A fitted model's guesses for real and hypothetical materials:

Task: estimate the ML-r2SCAN+rVV10 result for YCuNiS4 (Fmmm).
Answer: states at Fermi level with spin-orbit coupling 0.25 per eV per atom

Task: estimate the ML-r2SCAN result for Ba6Y2Ge3P9Ir14 (Im-3m).
Answer: states at Fermi level with spin-orbit coupling 0.35 per eV per atom

Task: estimate the ML-r2SCAN result for CaY3 (P-62m).
Answer: states at Fermi level with spin-orbit coupling 0.8 per eV per atom

Task: estimate the ML-r2SCAN result for As4In3 (C2/c).
Answer: states at Fermi level with spin-orbit coupling 0.20 per eV per atom